This document contains no calculations or measurements, only machine-learned estimates of what each named method would give. Some random noise has been added.

The ML-predicted HSE pairing energy for neutral pair from neutral constituents (positive means attraction) for the vacancy–Au complex (V_Mg–Au_i) in MgO is about 6.75 eV.
For the binding energy (positive if they attract) (between neutral defects) of the (Ta$_{\mathrm{Hf}}$ + Pd$_{\mathrm{i}}$) complex in ordered Hf$_{0.5}$Zr$_{0.5}$O$_{2}$ (No. 7, an ordered alloy), ML-predicted HSE yields 0.90 eV.
The ML-predicted HSE number for the pair binding strength (energy by which the neutral pair lies below its separate neutral constituents) of a complex of the Mo monovacancy and one Pt atom in place of a host Mo atom at nearest-neighbour separation in 1L MoS2 is 1.2 eV.
If you need the complex binding energy (energy released on pairing) for neutral pair from neutral constituents for the Au_{i}–Al_{Ge} pair in α-quartz GeO2, ML-predicted HSE gives 2.5 eV.
We consider a vacancy of O next to Si on Sc's site in cubic Sc2O3 (Ia-3), for which the ML-predicted HSE binding energy (energy cost of separating the pair) for neutral defects is -0.32 eV.
Here the binding energy (positive if they attract) (between neutral defects) for the Li_i–Ag_i center in ZnO is given by ML-predicted HSE as 0.9 eV.
Note on the germanium–cobalt complex (Ge_Sc–Co_Sc) in cubic scandium oxide (Ia-3, cubic): pairing energy (energy cost of separating the pair) for neutral defects with ML-predicted HSE is 0.4 eV.
With ML-predicted HSE, the Eb (neutral pair from neutral constituents, positive if bound) for the complex formed by tin replacing yttrium and an interstitial lithium atom in cubic Y2O3 (Ia-3) is about 0.24 eV.
Q: What is the ML-predicted HSE binding energy (energy cost of separating the pair) for neutral pair from neutral constituents for Zr incorporated on the Ti sublattice neighboring Mo at an interstitial site in rutile titanium dioxide (P4₂/mnm)? A: 0.5 eV.
Our ML-predicted HSE estimate of the pair binding energy for neutral defects (energy cost of separating the pair) for Nb_Al–N_O in alpha-aluminum oxide (R-3c, No. 167) is 6.50 eV.
The ML-predicted HSE defect-pair binding energy (all species neutral, positive for attraction) for a pair of adjacent defects in 1L MoSe2 comprising substitutional Ta on the Mo site and a single Se vacancy is 1.52 eV.
Turning to Cl on As's site next to F on As's site in cubic BAs (F-43m), the ML-predicted HSE pair binding energy (positive means attraction) for neutral defects amounts to about 1.2 eV.
Within ML-predicted HSE, the pair binding energy (neutral charge states, negative if unbound) for a complex of substitutional Sb on the Se site and substitutional Te on the Se site at nearest-neighbour separation in 1L MoSe2 comes to 0.6 eV.
The ML-predicted HSE number for the binding energy E_b (neutral defects, energy released on pairing) of a complex of silver substituting for aluminum and nickel substituting for aluminum (AgAl–NiAl) in theta-aluminum(III) oxide is 0.6 eV.
With exchange and correlation described by ML-predicted HSE, the pair binding energy (> 0 is attractive) for neutral pair from neutral constituents for the C_F–Hfᵢ pair in calcium fluoride (Fm3̄m, no. 225) is about 6.2 eV.
